# Values estimated by a neural network for possibly hypothetical materials (not simulated directly)

When orthorhombic LiZnSiO4H (space group P2_12_12_1, #19) is calculated with ML-r2SCAN, the vibrational free energy F_vib at T = 100 K is 111.1 meV atom⁻¹.
We ran ML-r²SCAN+U on tetragonal Mn4Pr8Ba5O21 (space group I4/m, #87) (remark: 4f levels left out) and found that its estimated direct-gap volume deformation potential a_V is 4.05 eV.
We ran ML-r²SCAN+rVV10 on monoclinic Ca5SiAs2O4 (space group P2_1, #4) and found that its κ_min is 0.98 W/m·K.
We ran ML-r²SCAN+rVV10 on trigonal Mg2CaSe3 (space group P-3m1, #164) (300 K) and found that its phonon thermal conductivity is 5.1 W/m·K.
We ran ML-r²SCAN+rVV10 on Cs2NaIn3Te6 (space group Fmmm) and found that its net magnetization is 0.000 Bohr magnetons per atom.
We ran ML-HSE06 on the (-212) face of triclinic Mo4Nb2O17 (space group P-1, #2) (from the bulk band edges) and found that its conduction band minimum below the vacuum level is 5.82 eV.
When Mg at the In position (Mg_In) in tetragonal AlInAg2Te4 (space group I-4, #82) (at the chemical potential limit most favorable to the defect) is calculated with ML-r²SCAN+rVV10 with HSE06 band edges (remark: further charges may be stable), the formation energy at the VBM for charge state -1 is 0.85 eV.
When tetragonal AlFePu2 (space group P4/mmm, #123) is calculated with ML-r2SCAN, the density of states at the Fermi energy is 1.11 per eV per atom.
When P6/mmm VB2(10-12) covered by Im-3m W(111) is calculated with ML-r²SCAN+rVV10, the Φ(W) − Φ(VB2) is 0.26 eV.
When monoclinic Ga4PtRhSc2 (space group P2_1/m, #11) is calculated with ML-r2SCAN, the density of states at the Fermi energy is 0.503 per eV per atom.
When monoclinic C7H3Br2N (space group C2/m, #12) (300 K) is calculated with ML-r2SCAN, the lattice thermal conductivity at a grain size of 100 nm is 1.47 W/m·K.
We ran ML-r2SCAN on tetragonal SnGa3Ir4Ca2 (space group P-4m2, #115) and found that its C33 is 179 GPa.
When orthorhombic RuHf2La (space group Immm, #71) is calculated with ML-r2SCAN, the density is 10.7 g cm⁻³.
We ran ML-r²SCAN+rVV10 shifted to the HSE06 gap on monoclinic Zn2HgS3 (space group Cc, #9) and found that its static refractive index n(0) is 2.46.
When tetragonal Pb2Ni (space group I4/mcm, #140) is calculated with ML-r2SCAN, the intensity reflection coefficient at 650 nm is 65.6 %.
When rhombohedral Y16Ca3Sr8Ba12 (space group R-3m, #166) is calculated with ML-r2SCAN, the modulus of hydrostatic compression is 16 GPa.